Approximate values: calculated results with some random noise added.

In the approximate DFT (r2SCAN) description of Ru migration by the vacancy mechanism in Mo (Im-3m, bcc, on Mo's site, paired with a vacancy of Mo), the E$_{bind}$ of the vacancy-impurity complex (attractive if > 0) is 0.39 eV.
For migration of the Ta$_\text{Cu}$–V$_\text{Cu}$ pair in fcc copper (No. 225), the E$_{bind}$ of the vacancy-impurity complex (attractive if > 0) expected from approximate DFT (r2SCAN) is about 0.0 eV.
[approximate DFT (r2SCAN)] The E$_{bind}$ of the vacancy-impurity complex (attractive if > 0) for Pt migration by the vacancy mechanism in Ni (Fm-3m, fcc, on Ni's site, paired with a vacancy of Ni) is 0.10 eV.
For the E$_{bind}$ of the vacancy-impurity complex (attractive if > 0) for migration of the Cu$_\text{Ti}$–V$_\text{Ti}$ pair in hcp titanium (No. 194), the approximate DFT (r2SCAN) value is 0.01 eV.
Going by approximate DFT (r2SCAN), the E$_{bind}$ of the vacancy-impurity complex (attractive if > 0) for migration of the Ru$_\text{Ag}$–V$_\text{Ag}$ pair in fcc metallic silver (No. 225) should be about 0.1 eV.
Estimated E$_{bind}$ of the vacancy-impurity complex (attractive if > 0) for migration of the Zn$_\text{Ta}$–V$_\text{Ta}$ pair in bcc elemental tantalum (No. 229) (approximate DFT (r2SCAN)): 0.3 eV.
For Ge migration by the vacancy mechanism in Ru (P63/mmc, hcp, on Ru's site, paired with a vacancy of Ru), the E$_{bind}$ of the vacancy-impurity complex (attractive if > 0) expected from approximate DFT (r2SCAN) is about 0.5 eV.
In the approximate DFT (r2SCAN) description of migration of the Zn$_\text{Ru}$–V$_\text{Ru}$ pair in hcp elemental ruthenium (No. 194), the E$_{bind}$ of the vacancy-impurity complex (attractive if > 0) is about 0.4 eV.
Approximate DFT (r2SCAN) predicts the E$_{bind}$ of the vacancy-impurity complex (attractive if > 0) for migration of the Nb$_\text{Ni}$–V$_\text{Ni}$ pair in fcc nickel (No. 225) to be about 0.2 eV.
The approximate DFT (r2SCAN) functional places the E$_{bind}$ of the vacancy-impurity complex (attractive if > 0) for migration of the Mg$_\text{Ir}$–V$_\text{Ir}$ pair in fcc iridium (No. 225) at -0.10 eV.
[approximate DFT (r2SCAN)] The E$_{bind}$ of the vacancy-impurity complex (attractive if > 0) for vacancy-mediated vanadium diffusion on the copper sublattice in fcc copper (No. 225) is about -0.03 eV.
Approximate DFT (r2SCAN) | migration of the Pd$_\text{Cu}$–V$_\text{Cu}$ pair in fcc copper (No. 225) | E$_{bind}$ of the vacancy-impurity complex (attractive if > 0) | about 0.04 eV
Approximate DFT (r2SCAN) predicts the E$_{bind}$ of the vacancy-impurity complex (attractive if > 0) for migration of the Re$_\text{Rh}$–V$_\text{Rh}$ pair in fcc elemental rhodium (No. 225) to be 0.0 eV.
Entry for migration of the In$_\text{Rh}$–V$_\text{Rh}$ pair in fcc elemental rhodium (No. 225): approximate DFT (r2SCAN) E$_{bind}$ of the vacancy-impurity complex (attractive if > 0) = about 0.3 eV.
Our approximate DFT (r2SCAN) estimate of the E$_{bind}$ of the vacancy-impurity complex (attractive if > 0) for Nb migration by the vacancy mechanism in Cu (Fm-3m, fcc, on Cu's site, paired with a vacancy of Cu) is 0.12 eV.
Result for migration of the Ru$_\text{Ag}$–V$_\text{Ag}$ pair in fcc metallic silver (No. 225), approximate DFT (r2SCAN) level, E$_{bind}$ of the vacancy-impurity complex (attractive if > 0): about -0.1 eV.
System: Co migration by the vacancy mechanism in Nb (Im-3m, bcc, on Nb's site, paired with a vacancy of Nb); functional: approximate DFT (r2SCAN); E$_{bind}$ of the vacancy-impurity complex (attractive if > 0): 0.32 eV.
